# Values estimated by a neural network for possibly hypothetical materials (not simulated directly)

Crystal & Symmetry & Functional & Remark & Predicted band-gap energy [eV] \\
\hline
Pd2Pr2Hf15 & R-3m & ML-r2SCAN & 4f levels left out & 0.0 \\
BaGa$_{3}$Ru$_{2}$ & Cmcm & ML-r2SCAN & - & 0.0 \\
BaC$_{2}$Mn & R-3m & ML-r2SCAN & - & 0.0 \\
Li8Al8SeS15 & C2 & ML-r2SCAN & - & 4.1 \\
Pt$_{3}$Rh$_{2}$RuTe$_{12}$ & I-4m2 & ML-r2SCAN & - & 0.0 \\
Ir$_{3}$O$_{14}$PrRuTl$_{3}$ & P4/nmm & ML-r2SCAN+rVV10 & 4f levels left out & 0.0 \\
Mn$_{2}$Ni$_{25}$Sb$_{3}$Se$_{10}$ & P-1 & ML-r2SCAN & - & 0.0 \\
Rb2ReCl4F2 & C2/m & ML-r2SCAN+rVV10 & - & 2.0 \\
Ba3In2O5Te & Pbca & ML-PBEsol & - & 0.9 \\
AsAuTe & P2$_{1}$/c & ML-r2SCAN & - & 0.2 \\
In$_{6}$NiSb$_{5}$ & P2/m & ML-r2SCAN & - & 0.0 \\
La$_{7}$SbSe$_{5}$ & Cmcm & ML-r2SCAN+D4 & - & 0.0 \\
HfO$_{6}$Pt$_{2}$ & Pmn2$_{1}$ & ML-r2SCAN & - & 1.0 \\
AuLiS$_{8}$Se$_{2}$ & P-6 & ML-r2SCAN & - & 1.2 \\
Al$_{3}$Er$_{2}$Mn$_{7}$O$_{28}$Te$_{3}$ & Cc & ML-r2SCAN+U & 4f levels left out & 1.2 \\
Cs$_{2}$O$_{12}$Sb$_{4}$Sr & R-3 & ML-r2SCAN+U & - & 3.4 \\